Learned estimates of DFT results for known or invented materials

compound & method & interface dipole potential step ΔV [eV] \\
\hline
I4/mcm TiSb₂(112) on an I4̄2d ZnGeP₂(100) substrate & ML-r2SCAN+rVV10 & -0.29 \\
R-3c Ti2O3(0001) on P-6m2 InSe(0001) & ML-r2SCAN+rVV10 & -1.08 \\
R3̄m SrSn₂As₂(0001) on a P6₃/mmc K₃Bi(0001) substrate & ML-r2SCAN+rVV10 & 1.53 \\
Fm3̄m KI(100) on a P3̄m1 HfSe₂(0001) substrate & ML-r2SCAN+rVV10 & -0.11 \\
R3̄c Ga₂O₃(101̄1) on a P4/nmm LaCuOS(001) substrate & ML-r2SCAN+rVV10 & 0.75 \\
R3̄m KSmS₂(101̄4) on an I4̄2m Ag₂ZnSnS₄(001) substrate & ML-r2SCAN+rVV10 & -0.73 \\
Ibam SiSe2(110) on Cmc21 BaMgF4(010) & ML-r2SCAN+rVV10 & -0.17 \\
C2/c Nb₂O₅(001) on a Cmc2₁ Ag₂SiSe₃(100) substrate & ML-r2SCAN+rVV10 & 0.06 \\
P2₁/c MoO₂(010) on a P1̄ In₄Sn₃O₁₂(001) substrate & ML-r2SCAN+rVV10 & 1.07 \\
P63mc CdSe(10-10) on P63/mmc MoTe2(0001) & ML-r2SCAN+rVV10 & 0.29 \\
Fm-3m BaO(100) on Fm-3m ZnO(100) & ML-r2SCAN+rVV10 & -2.30 \\
Pm3̄m MgAg(111) on a Pbcn MgNb₂O₆(010) substrate & ML-r2SCAN+rVV10 & -0.57 \\
I222 Ag₂BaSnSe₄(001) on a P6₃/mmc WSe₂(0001) substrate & ML-r2SCAN+rVV10 & 0.16 \\
P3̄m1 Sm₂O₂S(0001) on a P6₃/mmc YCuO₂(101̄0) substrate, coincidence cell 2 & ML-r2SCAN+rVV10 & -0.27 \\
R-3m Bi2Te3(0001) on Fm-3m K2Te(111) & ML-r2SCAN+rVV10 & 0.96 \\
P-3m1 Ni2In3(10-10) on P42/nmc HfO2(100) & ML-r2SCAN+rVV10 & 0.98 \\
C2/m In₂Si₂O₇(110) on a Fm3̄m KF(100) substrate & ML-r2SCAN+rVV10 & 2.52 \\
P6₃/mcm Ti₅Si₃(101̄0) on an I4/mcm CsN₃(112) substrate & ML-r2SCAN+rVV10 & 2.63 \\
P4/mbm KAlF4(001) on P3121 GaPO4(10-10) & ML-r2SCAN+rVV10 & -1.31 \\
Fm3̄m Co(111) on a Fm3̄m CaO(100) substrate & ML-r2SCAN+rVV10 & 2.71 \\
Fm-3m Mg2Ge(110) on R3c BiFeO3(11-20) & ML-r2SCAN+rVV10 & -0.58 \\
Fm3̄m K₂Te(110) on a R3̄m Sr₃V₂O₈(011̄2) substrate & ML-r2SCAN+rVV10 & 0.01 \\
F4̄3m TiCoSb(110) on an I23 Bi₁₂SiO₂₀(110) substrate & ML-r2SCAN+rVV10 & 0.26 \\
C2/m TaSb₂(001) on an I4₁/amd SrCu₂O₂(100) substrate & ML-r2SCAN+rVV10 & 1.26 \\
P2₁3 CoSi(100) on a R3̄m NaLuS₂(101̄4) substrate & ML-r2SCAN+rVV10 & 0.90 \\
R3̄m PtCoO₂(0001) on an I4̄2d CuAlSe₂(101) substrate & ML-r2SCAN+rVV10 & 0.35 \\
Cmcm CrB(010) on Aea2 Si2CN4(100) & ML-r2SCAN+rVV10 & -0.74 \\
F4̄3m TbNiSb(100) on a Pa3̄ RuS₂(100) substrate & ML-r2SCAN+rVV10 & -0.91 \\
Pnma YScO3(100) on I41/a SrWO4(112) & ML-r2SCAN+rVV10 & -0.02 \\
P6₃/mcm Zr₅Al₃C(101̄0) on a P2/c MgWO₄(010) substrate & ML-r2SCAN+rVV10 & 1.14 \\
C2/c Nb2O5(100) on P-1 HfZrO4(101) [baddeleyite (-101)] & ML-r2SCAN+rVV10 & 0.90 \\
Fm3̄m YSe(100) on a P4₂/mnm MgH₂(110) substrate & ML-r2SCAN+rVV10 & -0.74 \\